Approximate values: calculated results with some random noise added.

For Au-vacancy-assisted migration of Au-site W in gold (Au), the approximate r2SCAN vacancy formation energy (Evf) is about 0.73 eV.
Method: approximate r2SCAN; property: vacancy formation energy (Evf); structure: Mo-vacancy-assisted migration of Mo-site Re in molybdenum (Mo); value: 3.86 eV.
Using approximate r2SCAN, we find that the vacancy formation energy (Evf) for Ru-vacancy-assisted migration of Ru-site Ag in ruthenium (Ru) is about 3.08 eV.
With exchange and correlation described by approximate r2SCAN, the vacancy formation energy (Evf) for Mo-vacancy-assisted migration of Mo-site Au in molybdenum (Mo) is 3.12 eV.
Q: What is the approximate r2SCAN vacancy formation energy (Evf) for Ir-vacancy-assisted migration of Ir-site Mo in iridium (Ir)? A: 1.44 eV.
Evaluating the vacancy formation energy (Evf) for Ni-vacancy-assisted migration of Ni-site Re in nickel (Ni) with approximate r2SCAN gives about 1.79 eV.
If you need the vacancy formation energy (Evf) for Nb-vacancy-assisted migration of Nb-site Ta in niobium (Nb), approximate r2SCAN gives 3.2 eV.
The predicted vacancy formation energy (Evf) for Mn migration by the vacancy mechanism in Ag (Fm-3m, fcc, on Ag's site, paired with a vacancy of Ag), using approximate r2SCAN, is 1.1 eV.
